Predictions of a model fitted to DFT for possibly hypothetical materials (not first-principles results):

NbCr2Ba3O9 (Ama2)
functional: ML-r2SCAN+U
hole eff. mass: 4.6 mₑ

K4DyZnCl9 (Pnma)
functional: ML-HSE
electronic contribution to the dielectric constant: 2.54

Ni6GeSi (P4/mmm)
functional: ML-r²SCAN
estimated band gap Eg: 0.00 eV

IrCuAgO4 (Imma)
functional: ML-HSE
estimated band gap Eg: 0.08 eV

a-Ni40Ge18Se42
functional: ML-r2SCAN+rVV10
remark: a learned potential made the glass
formation energy: -0.23 eV atom⁻¹

AlAsP (25% P)/InAlP (12.5% In) heterostructure, coherently strained to (001)-oriented InSb
functional: ML-HSE06 + spin-orbit coupling
remark: this method failed a lab check
conduction-band edge of the second layer above that of the first layer: -0.07 eV

PtBa3O4 (I4/mmm)
functional: ML-DD-r2SCANH with spin-orbit coupling
estimated band gap Eg: 3.22 eV

Co6HfScB4(120) surface (Pmmm)
functional: ML-r²SCAN
surface energy σ: 2.78 J/m2